Surrogate-model predictions

Mo3Te4(10-11) (R-3)/V3Sb(100) (Pm-3n) interface by ML-predicted r2SCAN+rVV10 => interfacial work of separation 2.23 J/m^2